Machine-learning estimates (not simulated directly).

At the ML-r²SCAN+U level, the neutral oxygen vacancy (V_O) in BeNi2TeO6 [#146] (O-rich) shows an E_form of 3.14 eV.

According to ML-r²SCAN, the neutral nitrogen vacancy (V_N) in UCe2N4 [#63] (N-rich) has an E_form of 2.66 eV.

According to ML-r²SCAN, a neutral Cu vacancy in La3Cu2Zn2Ir4 [Immm] (Cu-rich) has an E_form of 0.83 eV.

According to ML-r²SCAN, a neutral hafnium vacancy (V_Hf) in Hf [#191] (Hf-rich) has an E_form of 2.63 eV.

At the ML-r²SCAN level, the neutral radium vacancy (V_Ra) in RaSr3Ti4O12 [#107] (Ra-rich) shows an E_form of 8.75 eV.

At the ML-r²SCAN level, the neutral silver vacancy (V_Ag) in Ba2Pd4AgGe3 [#31] (Ag-rich) shows an E_form of 0.55 eV.

According to ML-r²SCAN+U, a neutral O vacancy in YTa3O9 [Pnma] (O-rich) has an E_form of 5.90 eV.

At the ML-r²SCAN level, the neutral rhodium vacancy (V_Rh) in La2Rh3ZnP4 [#115] (Rh-rich) shows an E_form of 1.26 eV.